Properties predicted by machine learning for known or invented materials:

formula & space group & functional & shear modulus [GPa] \\
\hline
CdPb$_2$SiTe$_4$ & I$\bar{4}$2m & ML-r2SCAN+rVV10 & 13.1 \\
Pt$_5$NiSc$_4$ & C2/m & ML-r2SCAN & 47.7 \\
Al$_2$CuTi$_3$C & Fd$\bar{3}$m & ML-r2SCAN & 119 \\
Bi$_2$Sr$_5$O$_2$ & P4/mmm & ML-r2SCAN+rVV10 & 28.2 \\